# Approximate values from a learned model for real and hypothetical materials (not first-principles results)

When a MnNb/a-HfO₂ gate stack is calculated with ML-DFT-r2SCAN (remark: a learned potential made the glass), the work per unit area to separate the interface without relaxation is 2.98 J m⁻².
When a film of HoTe (100) on Ni (111) is calculated with ML-r²SCAN+rVV10 (remark: this method failed a lab check), the ideal work of separation is 2.20 J m⁻².
When O3 Pb2 Zn1 [Pnma, no. 62] is calculated with ML-r²SCAN+rVV10, the mean κ_lat at 300 K with no phonon–isotope scattering (r2SCAN phonon BTE) is 2.25 W/m·K.
When the Ni (001)–PbWO₄ (001) (scheelite type) interface is calculated with ML-r²SCAN+rVV10 with HSE06 band edges, the electron injection barrier is 1.57 eV.